Surrogate-model predictions

| Compound | Functional | Remark | Work of separation [J/m²] |
|---|---|---|---|
| NaCl-type LiI(100) with a tetragonal Zr₂Si(101) overlayer | ML-predicted r2SCAN+rVV10 | this method failed a lab check: work of separation | 0.84 |
| P42/mnm Ti2N(111) on P63/mmc Hf3Al3C5(0001) | ML-predicted r2SCAN+rVV10 | - | 3.06 |